Surrogate-model predictions

compound; functional; remark; interfacial work of separation [J/m^2]
Zn(0001) on Zr-ended SrZrO3(101) (orthorhombic perovskite structure); estimated r2SCAN+rVV10; this method failed a lab check: a work of adhesion's change between two substrates; 0.8
P63/mmc NiSb(10-11) on F-43m TaRuSb(100); estimated r2SCAN+rVV10; this method failed a lab check: work of separation; 2.8
P6₃/mmc Ti(0001) on a Fd3̄m Ge(100) substrate; estimated r2SCAN+rVV10; this method failed a lab check: work of separation; 3
Cmcm Y₃Ge₄(001) on an Im3̄m Nb(110) substrate; estimated r2SCAN+rVV10; -; 3